Within ML-DFT (r2SCAN), Sr4Cu3Al [Pmm2, no. 25] is found to have an interband ε2 (3 eV) of 4.70.

The point defect Zn_Y in yttrium(III) telluride [R-3c, no. 167] was studied in ML-r2SCAN with HSE06 band edges (remark: further charges may be stable), where its transition level below conduction band (+1/0) equals 1.61 eV.